Estimated by a model fitted to DFT

P4/mmm BaNb4O6(001) grown on P4/nmm CuMnAs(001) | ML-r2SCAN+rVV10 | work of separation: 1.48 J m⁻²